| crystal | symmetry | method | refractive index at long wavelengths |
|---|---|---|---|
| Cs5SbS4Cl2 | Amm2, #38 | ML-r2SCAN+rVV10 shifted to the HSE06 gap | 1.80 |
| Na4Cu2TeO6 | I4/m, #87 | ML-r2SCAN shifted to the HSE06 gap | 1.93 |
| KAcF4 | Aem2, #39 | ML-r2SCAN shifted to the HSE06 gap | 1.494 |
| SrHf4N6 | Cmcm, #63 | ML-r2SCAN shifted to the HSE06 gap | 2.79 |
| BRhF6 | R-3, #148 | ML-r2SCAN shifted to the HSE06 gap | 1.65 |
| Zn2Al3GaO8 | R-3m, #166 | ML-r2SCAN+U shifted to the HSE06 gap | 1.78 |
| BaLaScO4 | I4mm, #107 | ML-r2SCAN+U shifted to the HSE06 gap | 2.01 |
| RbNbCl4 | Cmcm | ML-r2SCAN+rVV10 shifted to the HSE06 gap | 2.10 |
| In2Sn2Se3S4 | R-3m, #166 | ML-r2SCAN+rVV10 shifted to the HSE06 gap | 2.80 |
| Ag2CdGeSe2O2 | P1, #1 | ML-r2SCAN shifted to the HSE06 gap | 2.44 |
| K2Hg(CO3)2 | Cmm2, #35 | ML-r2SCAN shifted to the HSE06 gap | 1.67 |
| C13H12AlO5 | P-1, #2 | ML-r2SCAN+rVV10 shifted to the HSE06 gap | 1.74 |
| Ta3SeI7 | P63mc, #186 | ML-r2SCAN+rVV10 shifted to the HSE06 gap | 2.89 |
| Ba3Sr3PuO8 | R3c, #161 | ML-r2SCAN shifted to the HSE06 gap | 1.85 |
| Y7VI12 | R-3, #148 | ML-r2SCAN+rVV10 shifted to the HSE06 gap | 2.82 |
| Ca2CoHfO6 | P21/c, #14 | ML-r2SCAN+U shifted to the HSE06 gap | 2.35 |
| K2Hg(SeO4)2 | R-3m, #166 | ML-r2SCAN shifted to the HSE06 gap | 1.75 |
| Sr(VF6)2 | P-1 | ML-r2SCAN+rVV10 shifted to the HSE06 gap | 1.72 |
| RbTl4Br5 | Immm, #71 | ML-r2SCAN+rVV10 shifted to the HSE06 gap | 2.07 |
| Na2Ga2P2S9 | Pmn21, #31 | ML-r2SCAN+rVV10 shifted to the HSE06 gap | 2.12 |
| Y4Sc2Se9 | P2/c, #13 | ML-r2SCAN+rVV10 shifted to the HSE06 gap | 2.69 |
| AgNiInF6 | P-31c, #163 | ML-r2SCAN+U shifted to the HSE06 gap | 1.534 |
| Mg2Sb4SiI8 | P3m1, #156 | ML-r2SCAN+rVV10 shifted to the HSE06 gap | 2.77 |
| Rb3TmSi2O7 | P63/mcm, #193 | ML-r2SCAN shifted to the HSE06 gap | 1.64 |